According to ML-r2SCAN, monoclinic Sn4Sr7O15 (P2_1) has an elastic constant (C66) of 58 GPa. According to ML-r²SCAN with HSE06 band edges, fluorine replacing oxygen in monoclinic Ga4Y2Sr6O15 (C2) (optimal growth conditions for forming the defect) (remark: further charges may be stable) has a formation energy with Fermi level at valence band top (charge 0) of 2.0 eV. At the ML-r2SCAN level, tetragonal CuAg2PAu2 (I-4m2) shows a vibrational free energy (298 K) of -57 meV/atom. At the ML-r²SCAN+rVV10 level, non-crystalline Ti0.63Zr0.3Al0.07O1.53N0.29 (remark: a learned potential made the glass) shows a mean bond length of 2.02 Å. At the ML-r2SCAN level, orthorhombic RaSi6ON8 (Imm2) shows an electronic polarisability of 24 Å³ per formula unit. At the ML-r²SCAN+rVV10 level, rhombohedral IrRhS3 (R-3) shows an estimated least direct gap of 0.9 eV. According to ML-r²SCAN+rVV10 with HSE06 band edges, a BaS(100) [Fm-3m]/CaPdF6(01-12) [R-3] heterostructure has a conduction offset (film less substrate) of 1.9 eV. According to ML-GW (G₀W₀@r²SCAN), tetragonal InCuSi2P4 (I-4) has an estimated least direct gap of 1.5 eV.